the TiPtSn(110)/hexagonal GaN(11-20) heterojunction was studied in ML-r²SCAN+rVV10 with HSE06 band edges, where its band offset VBM(TiPtSn) − VBM(GaN) equals 1.69 eV.